Within ML-r²SCAN+rVV10, W2B(211) deposited on Al5C3N(0001) (remark: this method failed a lab check) is found to have a work of separation of 1.97 J/m².
Pd4S(001) deposited on As2O5(100) was studied in ML-r²SCAN+rVV10 (remark: this method failed a lab check), where its work of separation equals 1.55 J/m².
Within ML-r²SCAN+rVV10, P4/nmm LaOCl(001) on I-42d CaGeN2(001) (remark: this method failed a lab check) is found to have a work of separation of 0.68 J/m².
Within ML-r²SCAN+rVV10, Fm-3m TaC(100) on Fm-3m Cu(100), fit 4 (remark: this method failed a lab check) is found to have a work of separation of 2.38 J/m².
Within ML-r²SCAN+rVV10, P-3m1 Ni2In3(10-10) on P42/nmc HgI2(001) (remark: this method failed a lab check) is found to have a work of separation of 0.69 J/m².
Si(110) deposited on InSb(111)A was studied in ML-r²SCAN+rVV10 (remark: this method failed a lab check), where its work of separation equals 1.45 J/m².
Within ML-r²SCAN+rVV10, ScAlN2(110) [wurtzite (10-10)] deposited on AlInN2(010) [wurtzite (10-10)], lattice match 2 (remark: this method failed a lab check) is found to have a work of separation of 2.09 J/m².
Within ML-r²SCAN+rVV10, P-3m1 CaO2H2(0001) on C2 BaTi2O5(10-1) (remark: this method failed a lab check) is found to have a work of separation of 0.82 J/m².
Within ML-r²SCAN+rVV10, LiOH(001) deposited on Sr2SnS4(010) (remark: this method failed a lab check) is found to have a work of separation of 0.47 J/m².
F-43m SiC(110) on P3221 CaIr2P2(10-10) was studied in ML-r²SCAN+rVV10 (remark: this method failed a lab check), where its work of separation equals 2.47 J/m².
AuSn4(001) deposited on Rh(100) was studied in ML-r²SCAN+rVV10 (remark: this method failed a lab check), where its work of separation equals 3.53 J/m².
Within ML-r²SCAN+rVV10, TiAl3(001) deposited on Co2FeAl(100) (remark: this method failed a lab check) is found to have a work of separation of 5.36 J/m².
Within ML-r²SCAN+rVV10, MgH2(101) deposited on Si3Ge(110) [diamond structure (100)] (remark: this method failed a lab check) is found to have a work of separation of 1.26 J/m².
Within ML-r²SCAN+rVV10, I4/mmm Rb2CaH4(001) on P-3m1 Ag2BaS2(0001), fit 2 (remark: this method failed a lab check) is found to have a work of separation of 0.75 J/m².
AgGaTe2(110) deposited on BaSiF6(10-10) was studied in ML-r²SCAN+rVV10 (remark: this method failed a lab check), where its work of separation equals 0.24 J/m².
Within ML-r²SCAN+rVV10, Nb3Sn(110) deposited on Pt2Si(101) (remark: this method failed a lab check) is found to have a work of separation of 4.37 J/m².
Bi2SiO5(100) deposited on BiBr3(0001) (R-3) was studied in ML-r²SCAN+rVV10 (remark: this method failed a lab check), where its work of separation equals 0.26 J/m².
Within ML-r²SCAN+rVV10, Co2MnSi(110) deposited on hexagonal MoTe2(0001) (remark: this method failed a lab check) is found to have a work of separation of 1.04 J/m².
Pnma NiGe(001) on P-4m2 InGaP2(112) [zincblende (110)] was studied in ML-r²SCAN+rVV10 (remark: this method failed a lab check), where its work of separation equals 1.43 J/m².
Within ML-r²SCAN+rVV10, Cmcm NaAlF4(010) on I4/mmm TiGa3(112) (remark: this method failed a lab check) is found to have a work of separation of 0.36 J/m².
Within ML-r²SCAN+rVV10, LiRhO2(0001) deposited on RbLuO2(0001) (remark: this method failed a lab check) is found to have a work of separation of 1.20 J/m².
Within ML-r²SCAN+rVV10, SiTe2(0001) deposited on PbSe(110), lattice match 2 (remark: this method failed a lab check) is found to have a work of separation of 0.31 J/m².
P21/m TiS3(10-1) on I23 Bi12GeO20(100) was studied in ML-r²SCAN+rVV10 (remark: this method failed a lab check), where its work of separation equals 0.46 J/m².
Within ML-r²SCAN+rVV10, Ca3Ti2O7(100) deposited on LiTaO3(11-20) (remark: this method failed a lab check) is found to have a work of separation of 1.87 J/m².
Mg2Sn(110) deposited on ZrS2(0001) was studied in ML-r²SCAN+rVV10 (remark: this method failed a lab check), where its work of separation equals 0.60 J/m².
TbTe(100) deposited on MgCl2(0001) was studied in ML-r²SCAN+rVV10 (remark: this method failed a lab check), where its work of separation equals 0.20 J/m².
Within ML-r²SCAN+rVV10, RbLaS2(10-14) deposited on AlSb(100), lattice match 2 (remark: this method failed a lab check) is found to have a work of separation of 0.75 J/m².
Within ML-r²SCAN+rVV10, LaB6(111) deposited on SnO2(110) (remark: this method failed a lab check) is found to have a work of separation of 1.54 J/m².
IrO2(110) deposited on NaF(100) was studied in ML-r²SCAN+rVV10 (remark: this method failed a lab check), where its work of separation equals 0.86 J/m².
Within ML-r²SCAN+rVV10, PtSn2(111) deposited on Cu3Al(021) (remark: this method failed a lab check) is found to have a work of separation of 1.75 J/m².
P4/mmm MnIr(112) on P4mm BaTiO3(110) was studied in ML-r²SCAN+rVV10 (remark: this method failed a lab check), where its work of separation equals 1.78 J/m².
Fm-3m Rh(111) on Fd-3m ZnCr2O4(110) was studied in ML-r²SCAN+rVV10 (remark: this method failed a lab check), where its work of separation equals 1.90 J/m².